Machine-learning estimates, not calculations

We ran estimated HSE06 on the nearest-neighbour configuration of Fe substituting for B and In at a site normally held by B in BN (F-43m) (remark: shallow levels aren't counted) and found that its ε(+2/+1) − E_V is 0.14 eV.
When the -4 state of vacancy-assisted Sr on Y sites (with V_Y) in Y2O3 (Ia-3) (bixbyite) is calculated with ML-HSE06, the long-range migration barrier is 2.63 eV.
When Pd migration by the interstitial mechanism in YF3 (Pnma) (orthorhombic, charge +2) is calculated with ML-predicted HSE06, the migration barrier is 1.84 eV.
When mobile interstitial C carrying total charge +2 in SiGe, ordered as zinc blende (the real alloy is random) is calculated with ML-predicted r2SCAN, the rate-limiting migration barrier is 0.8 eV.
We ran ML-estimated HSE06 on interstitial F next to interstitial O in β-Ga2O3 (remark: shallow levels aren't counted) and found that its transition level above valence band (+2/+1) is 0.2 eV.
We ran ML-estimated HSE06 on the O_Si-Pd_Si pair in diamond cubic Si (Fd-3m) and found that its fixed-charge binding energy (q = +1) is 1.82 eV.
We ran ML-predicted HSE06 on Sn on the Al site beside Cl at an O site in α-Al2O3 and found that its charge-conserving binding energy for Cl_O(+1) + Sn_Al(-1) → Cl_O–Sn_Al(0) is 0.99 eV.
When the Be_Si-Ga_C complex in 4H-SiC (P63mc) is calculated with surrogate HSE06, the binding energy for E_F pinned at the valence band's top is 2.95 eV.
When strontium on the aluminum site beside silicon at an aluminum site in wurtzite AlN is calculated with ML-estimated HSE06 (remark: shallow levels aren't counted), the transition level above valence band (+1/0) is 0.87 eV.
When Ba on Zn's site next to Sn on Zn's site in wurtzite ZnO is calculated with estimated HSE06, the binding energy (positive if they attract) (between neutral defects) is -0.04 eV.
When Br on the Ni site paired with a Ni vacancy in NiSi (orthorhombic) is calculated with ML-estimated r2SCAN, the migration barrier is 2.37 eV.
We ran ML-estimated HSE06 on beryllium on the lanthanum site next to interstitial lithium in hexagonal La2O3 and found that its binding energy (attraction positive) for Be_La(-2) + Li_i(+1) → Be_La–Li_i(-1) is 1.04 eV.
When substitutional Br on the S sublattice next to a Cl_S substitution in 2H-MoS2 (P63/mmc) is calculated with ML-HSE06 (remark: shallow levels aren't counted), the transition level below conduction band (+2/+1) is 0.86 eV.
When the Fe_Si-Ge_Si pair in α-quartz SiO2 (P3221) is calculated with estimated HSE06 (remark: shallow levels aren't counted), the +1/0 level, VBM-referenced is 0.89 eV.
When C_O + V_O complex with charge +2 in In2O3 (Ia-3) (bixbyite) is calculated with surrogate r2SCAN, the migration enthalpy is 1.87 eV.
We ran ML-HSE06 on Cu on Zr's site next to Sc on Hf's site in HfZrO4 (Pc) (an ordered alloy) (remark: shallow levels aren't counted) and found that its thermodynamic charge transition level (0/-1) from the valence band is 1.06 eV.
When the Lu_Hf-Ta_Hf pair in polar orthorhombic HfO2 is calculated with estimated HSE06, the charge-conserving binding energy for Lu_Hf(-1) + Ta_Hf(-1) → Lu_Hf–Ta_Hf(-2) is -0.09 eV.
When Ge on Si's site next to P on Si's site in orthorhombic Si2N2O is calculated with estimated HSE06, the binding energy, neutral complex from neutral partners is 0.67 eV.
When a Fe_Zr substitution paired with a Mo atom occupying a Zr site in monoclinic ZrO2 is calculated with ML-estimated HSE06, the binding energy of the pair in charge state 0 is 0.43 eV.
When B on interstitial sites carrying total charge +3 in AlAs (F-43m) (zinc-blende) is calculated with ML-estimated HSE06, the migration barrier is 0.77 eV.
We ran ML-estimated HSE06 on K on C's site next to Y on C's site in diamond (remark: shallow levels aren't counted) and found that its transition level above valence band (0/-1) is 2.37 eV.
We ran ML-HSE06 on a complex of a Cl atom at an interstitial site and interstitial Cu in sphalerite ZnSe and found that its neutral-state association energy is 2.38 eV.
We ran estimated HSE06 on the Li_Zr-S_O pair in ZrSiO4 (I41/amd) (remark: shallow levels aren't counted) and found that its +3/+1 level below the conduction band minimum is 5.09 eV.
We ran ML-predicted HSE06 on substitutional iron on the indium sublattice paired with titanium in place of one indium atom in crystalline InGaZnO4, with Ga and Zn ordered in rows (remark: shallow levels aren't counted) and found that its +2/+1 thermodynamic level (from VBM) is 0.09 eV.